According to ML-r2SCAN, the AlPO4 (101) surface [Imma, no. 74] has an ionization potential of 7.51 eV.